Machine-learning estimates, not calculations

Crystal	Space group	System	Method	Result
zinc-blende BAs	-	Zr(i) [+1]	estimated r2SCAN	energy barrier for diffusion (excluding formation) 2.98 eV
BN	-	Au interstitial, q = +1, zinc-blende	ML-r2SCAN	migration barrier 1.67 eV
ZrSiO4	I41/amd	S_O–V_O pair with charge 0, zircon-type	estimated r2SCAN	kinetic barrier to long-range diffusion 3.97 eV
ZnSe	-	S interstitial in charge state +2, zinc-blende	estimated HSE06	migration barrier 0.89 eV